At the ML-r2SCAN+rVV10 with HSE06 band edges level, the hcp Tl(0001)/monoclinic In6S7(001) interface (remark: this method failed a lab check) shows an Ec − EF at the interface of 0.07 eV.
At the ML-r2SCAN+rVV10 with HSE06 band edges level, the rhombohedral PdCoO2(01-15)/tetragonal Cu2ZnSiTe4(001) interface (remark: this method failed a lab check) shows an Ec − EF at the interface of 0.40 eV.
At the ML-r2SCAN+rVV10 with HSE06 band edges level, P-3m1 NiTe2(0001) on Pnma SrH2(100), fit 2 (remark: this method failed a lab check) shows an Ec − EF at the interface of 2.43 eV.
At the ML-r2SCAN+rVV10 with HSE06 band edges level, Cmcm ZrSi2(010) on P-43m Cu3TaTe4(100) (remark: this method failed a lab check) shows an Ec − EF at the interface of 0.55 eV.
At the ML-r2SCAN+rVV10 with HSE06 band edges level, the tetragonal Zr9S2(001)/cubic SrTiO3(100) interface, lattice match 2 (remark: this method failed a lab check) shows an Ec − EF at the interface of 0.18 eV.
According to ML-r2SCAN+rVV10 with HSE06 band edges, the orthorhombic VB(111)/rhombohedral KPrTe2(10-14) interface (remark: this method failed a lab check; 4f levels left out) has an Ec − EF at the interface of 0.46 eV.
At the ML-r2SCAN+rVV10 with HSE06 band edges level, the hexagonal Re(0001)/rhombohedral MoS2(0001) interface (remark: this method failed a lab check) shows an Ec − EF at the interface of 0.56 eV.
At the ML-r2SCAN+rVV10 with HSE06 band edges level, P63/mmc Hf(0001) on P42/mnm SnO2(110) (remark: this method failed a lab check) shows an Ec − EF at the interface of -0.66 eV.
According to ML-r2SCAN+rVV10 with HSE06 band edges, the face-centered cubic Ag(100)/cubic ZnSe(100) interface (remark: this method failed a lab check) has an Ec − EF at the interface of 1.14 eV.
According to ML-r2SCAN+rVV10 with HSE06 band edges, P6/mmm HfB2(10-11) on Pnma BaSi2O5(100) (remark: this method failed a lab check) has an Ec − EF at the interface of 3.56 eV.
At the ML-r2SCAN+rVV10 with HSE06 band edges level, the orthorhombic ZrTe5(010)/orthorhombic YAlO3(110) interface (remark: this method failed a lab check) shows an Ec − EF at the interface of 4.28 eV.
At the ML-r2SCAN+rVV10 with HSE06 band edges level, the cubic YZn(100)/orthorhombic Cd2GeAs4(101) interface, lattice match 3 (remark: this method failed a lab check) shows an Ec − EF at the interface of 0.37 eV.